Rough figures, taken from calculations and perturbed at random

Compound; Space group; Case; Theory; Remark; Result
rhombohedral LaAlO3; -; vacancy on the Al sublattice paired with the O vacancy at nearest-neighbour distance; approximate HSE06; -; binding energy at E_F = mid-gap 1.89 eV
alpha-quartz SiO2; P3221; Mg substituting for Si immediately neighbouring Li at an interstitial site; approximate HSE06; the host may rearrange around Mg_Si(0); complex binding energy, Mg_Si(0) + Li_i(+1) → Mg_Si–Li_i(+1) 1.03 eV
orthorhombic Si2N2O; -; Al_Si substitution next to a B atom occupying a Si site; approximate HSE06; -; charge-conserving binding energy for Al_Si(0) + B_Si(+1) → Al_Si–B_Si(+1) 0.47 eV
4H-SiC; -; nearest-neighbor pair of an O interstitial and Cl replacing a C atom; approximate HSE06; -; complex binding energy, Cl_C(+1) + O_i(-2) → Cl_C–O_i(-1) 2.58 eV